Calculated results with some random noise added

Task: estimate the approximate HSE06 result for Lu in place of one Hf atom next to Sr in place of one Hf atom in monoclinic HfO2 (remark: the host may rearrange around Lu_Hf–Sr_Hf(0); the host may rearrange around Sr_Hf(+1)).
Answer: stabilization energy of the pair in Lu_Hf(-1) + Sr_Hf(+1) → Lu_Hf–Sr_Hf(0) 0.35 eV